Machine-learning estimates, not calculations

titanium disilicide (001) (Cmcm) deposited on hexagonal titanium(10-11) / ML-predicted r2SCAN+rVV10 / work of separation W_sep 4.44 J/m2
cubic ScPt(110) deposited on tetragonal dysprosium oxytelluride (103) / ML-predicted r2SCAN+rVV10 (remark: this method failed a lab check: work of separation) / work of separation W_sep 1.54 J/m2
cubic lithium(110) deposited on hexagonal cobalt(10-11) / ML-predicted r2SCAN+rVV10 / work of separation W_sep 2.36 J/m2
tetragonal indium(110) deposited on cubic Mo3Ge(100) / ML-predicted r2SCAN+rVV10 / work of separation W_sep 2.73 J/m2
cubic niobium carbide (100) deposited on rhombohedral NaHoS2(10-11) / ML-predicted r2SCAN+rVV10 (remark: this method failed a lab check: work of separation) / work of separation W_sep 0.6 J/m2
P42/nmc Nb4O5(100) on P63mc CdS(11-20) / ML-predicted r2SCAN+rVV10 (remark: this method failed a lab check: work of separation) / work of separation W_sep 1.78 J/m2
tetragonal molybdenum dioxide (101) deposited on orthorhombic Y3Ge4(001) / ML-predicted r2SCAN+rVV10 / work of separation W_sep 2.28 J/m2
Fm-3m GdSb(100) on P-62m TaN(11-20) / ML-predicted r2SCAN+rVV10 / work of separation W_sep 1.92 J/m2
I4/mmm SrGa4(101) on P6/mmm HfB2(10-11) / ML-predicted r2SCAN+rVV10 / work of separation W_sep 2.31 J/m2
cubic gallium arsenide (100) deposited on cubic lithium bromide (110) / ML-predicted r2SCAN+rVV10 / work of separation W_sep 0.35 J/m2
Im-3m Ir3Ge7(110) on R-3m RbLaS2(0001) / ML-predicted r2SCAN+rVV10 (remark: this method failed a lab check: work of separation) / work of separation W_sep 0.33 J/m2
P-421m BaSe3(001) on P63mc CdSe(11-20) / ML-predicted r2SCAN+rVV10 / work of separation W_sep 0.5 J/m2
Fm-3m Rh(110) on P-3m1 SiTe2(01-11) / ML-predicted r2SCAN+rVV10 / work of separation W_sep 3.32 J/m2
cubic radium(110) deposited on cubic nickel disilicide (111) / ML-predicted r2SCAN+rVV10 / work of separation W_sep 1.59 J/m2
Pbcn Rh2S3(001) on R32 Ga7Te10(01-12) / ML-predicted r2SCAN+rVV10 / work of separation W_sep 0.85 J/m2
iridium(111)/thorium dioxide (111) (fluorite structure) stack / ML-predicted r2SCAN+rVV10 (remark: this method failed a lab check: a work of adhesion's change between two substrates) / work of separation W_sep 1.31 J/m2
cubic lead(110) deposited on cubic dysprosium oxide (110) / ML-predicted r2SCAN+rVV10 (remark: this method failed a lab check: work of separation) / work of separation W_sep 0.77 J/m2
Mo(110) on Al-ended LiAlO2(101) (γ-LiAlO2 structure) / ML-predicted r2SCAN+rVV10 (remark: this method failed a lab check: a work of adhesion's change between two substrates) / work of separation W_sep 2.14 J/m2
R-3m Bi2Te3(0001) on Fm-3m ScN(100) / ML-predicted r2SCAN+rVV10 / work of separation W_sep 0.46 J/m2
tetragonal ditantalum silicide (101) deposited on trigonal SrZn2P2(10-11) / ML-predicted r2SCAN+rVV10 (remark: this method failed a lab check: work of separation) / work of separation W_sep 1.88 J/m2
monoclinic Sr2Ru3O10(100) deposited on cubic tantalum(100) / ML-predicted r2SCAN+rVV10 / work of separation W_sep 4.01 J/m2
Pnma SrCaSi(001) on Cmc21 Mg2PN3(100) / ML-predicted r2SCAN+rVV10 / work of separation W_sep 0.96 J/m2
cubic beryllium selenide (110) deposited on silicon carbide (110) (F-43m) / ML-predicted r2SCAN+rVV10 / work of separation W_sep 1.49 J/m2
Pm-3m Sr3SnO(100) on Pa-3 MgTe2(100) / ML-predicted r2SCAN+rVV10 (remark: this method failed a lab check: work of separation) / work of separation W_sep 2.04 J/m2
tetragonal indium(001) deposited on tetragonal zinc cyanamide (110) / ML-predicted r2SCAN+rVV10 (remark: this method failed a lab check: work of separation) / work of separation W_sep 0.51 J/m2
cubic LiTl(110) deposited on hexagonal terbium(10-11) / ML-predicted r2SCAN+rVV10 / work of separation W_sep 1.97 J/m2
cubic cesium(111) deposited on hexagonal YCu5(0001) / ML-predicted r2SCAN+rVV10 / work of separation W_sep 0.86 J/m2
rhenium(0001)/lanthanum hexaboride (111) (calcium hexaboride structure) stack / ML-predicted r2SCAN+rVV10 (remark: this method has passed no lab check, and failed one on pairs that react) / work of separation W_sep 3.1 J/m2
tetragonal diiron boride (101) deposited on orthorhombic zinc germanium nitride (100) / ML-predicted r2SCAN+rVV10 (remark: this method failed a lab check: work of separation) / work of separation W_sep 2.55 J/m2
Pnma PtSi(100) on P-3m1 TiSe2(0001) / ML-predicted r2SCAN+rVV10 / work of separation W_sep 0.86 J/m2
tetragonal CoGa3(001) deposited on orthorhombic tetraindium tritelluride (010) / ML-predicted r2SCAN+rVV10 (remark: this method failed a lab check: work of separation) / work of separation W_sep 1.04 J/m2
zinc(0001)/titanium disilicide (001) (C54 structure) stack / ML-predicted r2SCAN+rVV10 (remark: this method has passed no lab check, and failed one on pairs that react) / work of separation W_sep 1.88 J/m2